Estimated by a model fitted to DFT

We ran estimated HSE06 on a nearest-neighbor pair of an O_i interstitial and a Sn_Ga substitution in zinc-blende GaAs and found that its binding energy for E_F pinned at mid-gap is 0 eV.

We ran ML-estimated HSE06 on boron at a silicon site next to a lithium interstitial in 4H-SiC and found that its neutral-state association energy is 4.13 eV.

We ran ML-predicted HSE06 on the first-neighbour pair formed by Si at a site normally held by Ti and C occupying one O site in rutile TiO2 and found that its binding energy (positive if they attract) (C_O(+2) + Si_Ti(0) → C_O–Si_Ti(+2)) is 1.05 eV.

When zinc at a germanium site beside an Au_Ge substitution in germanium is calculated with ML-estimated HSE06, the binding energy (positive if they attract) (Au_Ge(0) + Zn_Ge(-2) → Au_Ge–Zn_Ge(-2)) is 0.56 eV.

We ran surrogate HSE06 on a nearest-neighbor pair of a K interstitial and Se substituting for Si in Si-I and found that its binding energy for E_F pinned at the valence band's top is -0.67 eV.

When Al occupying one Cu site and the Ga-on-Cu substitution on neighbouring sites in Cu2O (Pn-3m) is calculated with ML-estimated HSE06, the binding energy (positive if they attract) (Al_Cu(0) + Ga_Cu(0) → Al_Cu–Ga_Cu(0)) is 0.06 eV.

When the Mg_Ce substitutional defect in the first coordination shell of the Mg_Ce substitutional defect in ceria (CeO2) (Fm-3m) is calculated with ML-HSE06, the binding energy (positive if they attract) (Mg_Ce(0) + Mg_Ce(0) → Mg_Ce–Mg_Ce(0)) is 1.27 eV.

We ran estimated HSE06 on a complex of an In_Zn substitution and Sb in place of one Zn atom in wurtzite ZnO and found that its binding energy evaluated at mid-gap is -1.1 eV.

We ran ML-HSE06 on an O interstitial beside a Cu_i interstitial in tungstenite (WS2) (P63/mmc) and found that its neutral binding energy is 0.34 eV.

When the S_O substitutional defect adjacent to C occupying one O site in rock-salt MgO is calculated with ML-predicted HSE06, the fixed-charge binding energy (q = -1) is 0.39 eV.

When the nearest-neighbour configuration of one Y atom in place of a host In atom and Te at a site normally held by As in CuAu-I ordered InGaAs2 (an ordered alloy) is calculated with ML-predicted HSE06, the binding energy (positive if they attract) (Fermi level at mid-gap) is 0.04 eV.

We ran ML-HSE06 on a vacancy of Ca next to interstitial N in CaF2 (Fm-3m) and found that its binding energy for v_Ca(-2) + N_i(0) → v_Ca–N_i(-2) is 0.53 eV.

When the I_O substitutional defect immediately neighbouring one Nb atom in place of a host Be atom in alpha-BeO is calculated with ML-predicted HSE06, the defect-pair binding energy for I_O(+1) + Nb_Be(+1) → I_O–Nb_Be(+2) is 0.09 eV.

When zinc in place of one indium atom beside aluminum on the indium site in zinc-blende InP is calculated with ML-HSE06, the binding energy (positive if they attract) (Al_In(0) + Zn_In(-1) → Al_In–Zn_In(-1)) is -0.03 eV.

We ran ML-predicted HSE06 on Ga on Si's site next to Sb on Si's site in α-quartz SiO2 and found that its binding energy (positive if they attract) (Ga_Si(0) + Sb_Si(+1) → Ga_Si–Sb_Si(+1)) is 0.36 eV.

We ran ML-predicted HSE06 on the nearest-neighbour configuration of C substituting for O and one B atom in place of a host Al atom in α-Al2O3 and found that its binding energy of the +6 complex is 2.77 eV.